These calculated values have been blurred a little, so none is exact

## 4H-silicon carbide, S_{C}–C_{i}
approximate HSE06 results
remark: S_C–C_i(+3) is lower with its parts further apart; the host may rearrange around S_C–C_i(+3); S_C–C_i(+2) is lower with its parts further apart
transition level above valence band (+3/+2): -0.01 eV